Predictions of a model fitted to DFT

ML-r²SCAN run on crystalline Hf3AlC4/a-ZrO2, interfacial oxygen 4.5 nm⁻² (remark: a learned potential made the glass; this method failed a lab check) finished: effective work function (EWF) = 3.52 eV